Estimates for ideal, clean interfaces

Within ML-estimated r2SCAN+rVV10, F-43m GaSb(110) on Fm-3m CdF2(110) is found to have a work of separation per unit area of 0.65 J/m2. Within ML-estimated r2SCAN+rVV10, antifluorite Ir2P (111) grown on monoclinic ZnV2O6 (001) (remark: this method failed a lab check: work of separation) is found to have a work of separation per unit area of 1.04 J/m2. Immm Nb3B4(001) on Pnma PdGe(101) was studied in ML-estimated r2SCAN+rVV10, where its work of separation per unit area equals 3.62 J/m2. Within ML-estimated r2SCAN+rVV10, monoclinic TaON (100) grown on stannite-type Cu2CdGeTe4 (110) is found to have a work of separation per unit area of 0.55 J/m2. CrSi2-type TaGe2 (10-11) grown on tetragonal Hf3Ge (100) was studied in ML-estimated r2SCAN+rVV10, where its work of separation per unit area equals 3.96 J/m2. Cu3Au-type HfIr3 (100) grown on tetragonal V3B2 (201) was studied in ML-estimated r2SCAN+rVV10, where its work of separation per unit area equals 5.99 J/m2. Within ML-estimated r2SCAN+rVV10, I4/m CsAgO(110) on Pm-3m RbAu(100) is found to have a work of separation per unit area of 0.36 J/m2. Within ML-estimated r2SCAN+rVV10, R-3m Pt2Te3(0001) on Cmcm ZrTe5(010) is found to have a work of separation per unit area of 0.26 J/m2.